Estimates for ideal, clean interfaces

Within ML-predicted r2SCAN+rVV10, a ZrSi2(010)/FeNi3(100) junction is found to have a work of separation of 6.2 J/m². Within ML-predicted r2SCAN+rVV10, Ga(010) on HfSi(111) (FeB structure) (remark: this method has passed no lab check, and failed one on pairs that react) is found to have a work of separation of 2.3 J/m². Within ML-predicted r2SCAN+rVV10, Imm2 Cu2SnTe3(010) on Fm-3m NdSe(100) is found to have a work of separation of 0.9 J/m². Within ML-predicted r2SCAN+rVV10, Ag(001) on B-ended YB2(0001) (aluminium diboride structure) (remark: this method has passed no lab check, and failed one on pairs that react) is found to have a work of separation of 3.1 J/m². an Au(100)/Ba2NF(10-14) junction was studied in ML-predicted r2SCAN+rVV10 (remark: this method failed a lab check: work of separation), where its work of separation equals 1.4 J/m². Within ML-predicted r2SCAN+rVV10, an IrGe(001)/Ge2ON2(110) junction (remark: this method failed a lab check: work of separation) is found to have a work of separation of 2.2 J/m². Within ML-predicted r2SCAN+rVV10, a hexagonal CdSe(11-20)/Nd2O3(01-11) junction is found to have a work of separation of 0.5 J/m². Within ML-predicted r2SCAN+rVV10, a TaN(11-20) [P-62m]/fcc Co(110) junction is found to have a work of separation of 2.8 J/m². NiGe(111) covered by CuAu(101) was studied in ML-predicted r2SCAN+rVV10 (remark: this method has passed no lab check, and failed one on pairs that react), where its work of separation equals 2.3 J/m². Within ML-predicted r2SCAN+rVV10, a tetragonal HfO2(101)/Ag2BaGeS4(110) junction is found to have a work of separation of 0.6 J/m². a tetragonal YSi2(101)/BaPd(111) junction was studied in ML-predicted r2SCAN+rVV10, where its work of separation equals 1.9 J/m². a Pd(110)/LaRu2(100) junction was studied in ML-predicted r2SCAN+rVV10, where its work of separation equals 4.3 J/m². Within ML-predicted r2SCAN+rVV10, P63/mmc TiSe(10-10) on R-3m CdCl2(0001) (remark: this method failed a lab check: work of separation) is found to have a work of separation of 0.2 J/m². Within ML-predicted r2SCAN+rVV10, a CsICl2(10-11)/DyNiSb(110) junction is found to have a work of separation of 1.6 J/m². a Zr9S2(101)/Mo(110) junction was studied in ML-predicted r2SCAN+rVV10, where its work of separation equals 3.9 J/m². Within ML-predicted r2SCAN+rVV10, a Cs2PtC2(10-10)/Ta3N5(110) junction is found to have a work of separation of 0.8 J/m². a La2O2Te(102)/LaCuOS(001) junction was studied in ML-predicted r2SCAN+rVV10, where its work of separation equals 1.2 J/m². a Pd3B(001)/Cu6Sn5(001) junction was studied in ML-predicted r2SCAN+rVV10, where its work of separation equals 2.8 J/m². Within ML-predicted r2SCAN+rVV10, P63/mcm Zr5Al3C(10-10) on Pnma CoB(210) is found to have a work of separation of 3.7 J/m². Within ML-predicted r2SCAN+rVV10, Fm-3m HfO2(110) on Fm-3m BaSe(100) is found to have a work of separation of 0.6 J/m². CdF2(110) covered by Zn(0001) was studied in ML-predicted r2SCAN+rVV10 (remark: this method failed a lab check: a work of adhesion's change between two substrates), where its work of separation equals 0.9 J/m². a NdTe(100)/CoSi(100) junction was studied in ML-predicted r2SCAN+rVV10, where its work of separation equals 2.2 J/m². Within ML-predicted r2SCAN+rVV10, F-43m CuI(110) on I4/mmm Na2HgO2(110) is found to have a work of separation of 0.2 J/m². Within ML-predicted r2SCAN+rVV10, Fm-3m Rh(100) on P-3m1 MgCl2(0001) (remark: this method failed a lab check: work of separation) is found to have a work of separation of 0.3 J/m².